ML estimates for materials that may not exist.

Formula; Space group; System; Theory; VBM depth below vacuum [eV]
Cd3Si5Hg2O15(120) surface; Pnma, No. 62; from the bulk band edges; ML-hybrid DFT (HSE06); 8.04
ZrGeBi4S10; Pbca; (001) surface, from the bulk band edges; ML-DFT (r2SCAN); 6.24
ScYbO3(201) surface; Pnma, No. 62; from the bulk band edges; ML-DFT (r2SCAN); 5.59
InSbS3(2-1-16) surface; R-3, No. 148; from the bulk band edges; ML-r2SCAN+rVV10; 5.72
CaGe(PO4)2; C2/m; (11-2) surface, from the bulk band edges; ML-DFT (r2SCAN); 8.30
Al2Ca5As6(120) surface; Pbam, No. 55; from the bulk band edges; ML-DFT (r2SCAN); 3.93
Sc2O3(001) surface; Pmma, No. 51; from the bulk band edges; ML-hybrid DFT (HSE06); 7.56
LaKTe4(001) surface; P4/nbm, No. 125; from the bulk band edges; ML-r2SCAN+rVV10; 1.81
TiO2(110) surface; C2/m, No. 12; from the bulk band edges; ML-DFT (r2SCAN); 7.69
Pd2In2Nb14Ba7O49(100) surface; P21/m, No. 11; from the bulk band edges; ML-hybrid DFT (HSE06); 6.72
Li6PuZr2N6; P-31m; (2-1-12) surface, from the bulk band edges; ML-DFT (r2SCAN); 2.90
Sn2KCl5(101) surface; I4/mcm, No. 140; from the bulk band edges; ML-r2SCAN+rVV10; 6.58
In2SeS4(110) surface; I4/m, No. 87; from the bulk band edges; ML-hybrid DFT (HSE06); 6.31
ScCrF6; Fm-3m; (111) surface, from the bulk band edges; ML-hybrid DFT (HSE06); 10.22
CsSrBr3; P2; (102) surface, from the bulk band edges; ML-r2SCAN+rVV10; 6.78
Rb4Bi2O5; C2/c; (10-1) surface, from the bulk band edges; ML-r2SCAN+U; 3.81